Sn(101)–1L-PtS2 interface by ML-r²SCAN+rVV10 with HSE06 band edges (remark: this method failed a lab check) → n-type Schottky barrier 0.78 eV
BaLa2O4 (space group Pnma), Y on Ba's site by ML-DFT-HSE06 (remark: further charges may be stable) → (0/1+) charge transition level above the VBM 4.54 eV